* Zn₃MnVN₄ (C2): ML-r²SCAN plasma frequency 1.51 eV
* Ti₄CoTa₅ (P4/mmm): ML-r²SCAN plasma frequency 4.34 eV
* Ti₈Hg₆Pt₂CN₃ (P4/mmm): ML-r2SCAN, from the Fermi surface mean free-carrier plasma frequency ωpl 3.30 eV
* Pd₂Au₅Sn (Pbam): ML-r²SCAN plasma frequency 5.22 eV
* TiSnTe₂ (Imma): ML-r²SCAN plasma frequency 2.31 eV
* ZnCo₄Ga₆ (I-42m): ML-r²SCAN plasma frequency 1.61 eV
* SrPd₆Sb₆ (Immm): ML-r²SCAN plasma frequency 3.48 eV
* Rb₂Ag₅Au₅ (Pmmm): ML-r²SCAN r2SCAN plasma frequency 5.26 eV
* Pd₄CuZn₅ (P4/mmm): ML-r²SCAN plasma frequency 6.87 eV
* Mg₁₂Sn₄IrAu₃ (P-6m2): ML-r²SCAN plasma frequency 3.87 eV
* Sr₂Ta₆Zn₄Si₄Ir (P-1): ML-r²SCAN plasma frequency 2.28 eV
* W₃Sn₈Cu (Amm2): ML-r²SCAN plasma frequency 2.65 eV
* Ca₆Hf₃Zr₂Ga₆ (Fmm2): ML-r²SCAN plasma frequency 2.05 eV
* Ba₂PdCu₆ (P-3m1): ML-r2SCAN+rVV10 plasma frequency 3.69 eV
* Sc₃Zr₁₃ (P3): ML-r²SCAN plasma frequency 2.34 eV
* Th₈SnBi₃N₈ (P3): ML-r²SCAN r2SCAN plasma frequency 1.97 eV